Approximate values: calculated results with some random noise added.

[approximate r2SCAN+rVV10 with HSE06 band edges] The conduction offset (film less substrate) for Ia-3d Y3Al5O12(110) on F-43m CdSe(110) is about 2.98 eV.
For I-42d ZnSiAs2(100) on Pnma CaTiO3(010), we find the approximate r2SCAN+rVV10 with HSE06 band edges conduction offset (film less substrate) to be about 0.84 eV.
[approximate r2SCAN+rVV10 with HSE06 band edges] The conduction offset (film less substrate) for orthorhombic Ta₃N₅(023)/tetragonal Bi₂O₂Se(101) is about 0.7 eV.
The approximate r2SCAN+rVV10 with HSE06 band edges number for the conduction offset (film less substrate) of orthorhombic Ba₂ZnAs₂(010)/half-Heusler HoAuSn(100) (remark: 4f levels left out) is -0.17 eV.
If you need the conduction offset (film less substrate) for orthorhombic GeAsSe(001)/triclinic HfZrO₄(001) [baddeleyite (001)], approximate r2SCAN+rVV10 with HSE06 band edges gives -1.61 eV.
